Surrogate-model predictions

Pd(110) on a TaS₃(102̄) substrate by ML-predicted r2SCAN+rVV10 => separation work 1.65 J m-2
TiS₃(001) on a LaInO₃(001) substrate by ML-predicted r2SCAN+rVV10 => separation work 0.57 J m-2
Fm-3m Rh2P(110) on Pnma SrNbO3(010) by ML-predicted r2SCAN+rVV10 => separation work 2.14 J m-2
CaPtF₆(011̄2) on a RbHoSe₂(101̄4) substrate by ML-predicted r2SCAN+rVV10 => separation work 0.7 J m-2
P42/mnm GeO2(110) on P4/nmm SrHBr(001) by ML-predicted r2SCAN+rVV10 => separation work 0.33 J m-2
MgPd(110) on a CuInO₂(011̄2) substrate by ML-predicted r2SCAN+rVV10 (remark: this method failed a lab check: work of separation) => separation work 1.51 J m-2
Pm-3m FeRh(100) on C2/c Cu6Sn5(001) by ML-predicted r2SCAN+rVV10 => separation work 3.16 J m-2
Fm-3m Al(111) on P4132 Mo3Al2C(110) by ML-predicted r2SCAN+rVV10 => separation work 3.24 J m-2
RbLuS₂(101̄4) on a NdCuS₂(001) substrate by ML-predicted r2SCAN+rVV10 => separation work 0.52 J m-2
ThOTe(001) on a Sr₃P₄(100) substrate by ML-predicted r2SCAN+rVV10 => separation work 0.53 J m-2
Fm-3m Rh(111) on F-43m GaP(111)B by ML-predicted r2SCAN+rVV10 (remark: this method failed a lab check: work of separation) => separation work 3.44 J m-2
Sr(101̄0) on a SrNb₄O₆(001) substrate by ML-predicted r2SCAN+rVV10 => separation work 1.9 J m-2
Ta₂AlC(0001) on a TaN(101̄1) [P6̄m2] substrate by ML-predicted r2SCAN+rVV10 => separation work 5.15 J m-2
CaCd₂As₂(0001) on a MoSe₂(0001) substrate by ML-predicted r2SCAN+rVV10 => separation work 0.43 J m-2
Ru₂B₃(101̄2) on a hexagonal Co(101̄1) substrate by ML-predicted r2SCAN+rVV10 => separation work 4.36 J m-2
Nb₃Au(111) on a NiAl(111) substrate by ML-predicted r2SCAN+rVV10 => separation work 4.84 J m-2